- R3m MoS2(0001) on Pbam PbZrO3(001): ML-r²SCAN+rVV10 (remark: this method failed a lab check) work of separation W_sep 0.5 J/m²
- tetragonal yttrium copper germanide (YCu₂Ge₂) (space group I4/mmm, tetragonal), (001) surface plane: ML-r2SCAN E_vac − E_F 3.2 eV